Estimated by a model fitted to DFT

At the ML-r2SCAN+rVV10 level, the KH(100)/BaWO<sub>4</sub>(001) interface shows a work of separation of 0.44 J/m².
According to ML-r2SCAN+rVV10, the hexagonal Co(0001)/Nb<sub>21</sub>S<sub>8</sub>(110) interface has a work of separation of 3.98 J/m².
According to ML-r2SCAN+rVV10, P6422 TaSi2(10-11) on F-43m InSb(110) (remark: this method failed a lab check: work of separation) has a work of separation of 1.41 J/m².
At the ML-r2SCAN+rVV10 level, the TiTe<sub>2</sub>(0001)/NbB(010) interface shows a work of separation of 2.13 J/m².
According to ML-r2SCAN+rVV10, a Ta(110)/rutile-type RuO<sub>2</sub>(100) stack (remark: this method has passed no lab check, and failed one on pairs that react) has a work of separation of 5.25 J/m².
According to ML-r2SCAN+rVV10, the ScAs(100)/ZnAl<sub>2</sub>Se<sub>4</sub>(001) interface (remark: this method failed a lab check: work of separation) has a work of separation of 1.17 J/m².
At the ML-r2SCAN+rVV10 level, the CaGe<sub>2</sub>O<sub>5</sub>(100)/MoO<sub>3</sub>(100) interface shows a work of separation of 0.52 J/m².
According to ML-r2SCAN+rVV10, the Cu<sub>3</sub>Ge(001)/SrZn<sub>2</sub>As<sub>2</sub>(10-11) interface (remark: this method failed a lab check: work of separation) has a work of separation of 1.16 J/m².
According to ML-r2SCAN+rVV10, the YRh<sub>2</sub>(111)/MgB<sub>2</sub>(10-11) interface has a work of separation of 3.19 J/m².
At the ML-r2SCAN+rVV10 level, the V<sub>2</sub>GaC(0001)/CaMg<sub>2</sub>As<sub>2</sub>(10-11) interface (remark: this method failed a lab check: work of separation) shows a work of separation of 2 J/m².
At the ML-r2SCAN+rVV10 level, the ScRh<sub>3</sub>(100)/SrNbO<sub>3</sub>(100) interface shows a work of separation of 3.31 J/m².
According to ML-r2SCAN+rVV10, the FePd(001)/Pd<sub>4</sub>S(100) interface has a work of separation of 4.5 J/m².
According to ML-r2SCAN+rVV10, the LaTaO<sub>4</sub>(100)/Ag<sub>2</sub>BaS<sub>2</sub>(0001) interface has a work of separation of 0.8 J/m².
At the ML-r2SCAN+rVV10 level, a La(111)/C-terminated antiperovskite-type Ti<sub>3</sub>AlC(111) stack (remark: this method has passed no lab check, and failed one on pairs that react) shows a work of separation of 3.03 J/m².
According to ML-r2SCAN+rVV10, the TaN(11-20) [P-62m]/monoclinic ZrO<sub>2</sub>(110) interface (remark: this method failed a lab check: work of separation) has a work of separation of 1.04 J/m².
At the ML-r2SCAN+rVV10 level, Pt3Sn(111) on TaSi2(0001) (C40 structure) (remark: this method has passed no lab check, and failed one on pairs that react) shows a work of separation of 3.86 J/m².
At the ML-r2SCAN+rVV10 level, the Be(0001)/NbB<sub>2</sub>(10-11) interface shows a work of separation of 2.79 J/m².
According to ML-r2SCAN+rVV10, the TmTl(111)/Ta<sub>2</sub>Te<sub>3</sub>(20-1) interface has a work of separation of 1.36 J/m².
According to ML-r2SCAN+rVV10, the Ag<sub>2</sub>MoO<sub>4</sub>(111)/hexagonal GaN(0001)A interface has a work of separation of 1.75 J/m².
According to ML-r2SCAN+rVV10, the FePt(001)/SrPd<sub>2</sub>(110) interface has a work of separation of 3.19 J/m².
At the ML-r2SCAN+rVV10 level, the AuSn(0001)/CaAg(001) interface shows a work of separation of 2.34 J/m².
At the ML-r2SCAN+rVV10 level, the PdCoO<sub>2</sub>(0001)/Mo<sub>5</sub>Ge<sub>3</sub>(100) interface shows a work of separation of 3.88 J/m².
According to ML-r2SCAN+rVV10, a Ga(010)/C(110) (diamond type) stack (remark: this method failed its lab check) has a work of separation of 3.19 J/m².
At the ML-r2SCAN+rVV10 level, a Cu(111)/FeB-type ZrSi(210) stack (remark: this method has passed no lab check, and failed one on pairs that react) shows a work of separation of 2.85 J/m².
According to ML-r2SCAN+rVV10, a Ca(111)/anti-rutile-type Ti<sub>2</sub>N(101) stack (remark: this method has passed no lab check, and failed one on pairs that react) has a work of separation of 1.76 J/m².
According to ML-r2SCAN+rVV10, the Cr(100)/Rh(111) interface has a work of separation of 4.68 J/m².
According to ML-r2SCAN+rVV10, the HoMg(100)/hexagonal Co(0001) interface has a work of separation of 3.26 J/m².
According to ML-r2SCAN+rVV10, a RuAl(110)/Al-terminated 211 MAX-type Ti<sub>2</sub>AlN(0001) stack (remark: this method has passed no lab check, and failed one on pairs that react) has a work of separation of 4.09 J/m².
According to ML-r2SCAN+rVV10, P63/mmc AlTi4N3(0001) on I4/mcm TlInSe2(211) (remark: this method failed a lab check: work of separation) has a work of separation of 2.78 J/m².
According to ML-r2SCAN+rVV10, the SiC<sub>2</sub>N<sub>4</sub>(110)/BAs(110) interface has a work of separation of 0.73 J/m².
According to ML-r2SCAN+rVV10, P63/mmc Zr3Al3C5(0001) on Pm-3m BaMoO3(111) has a work of separation of 2.76 J/m².
According to ML-r2SCAN+rVV10, the BaNbO<sub>3</sub>(111)/ZrIr<sub>3</sub>(111) interface has a work of separation of 4.63 J/m².